Estimates, from a fitted model

yeah Zn2MgUO6 has an ML-estimated ΔH_f of -2.58 eV/atom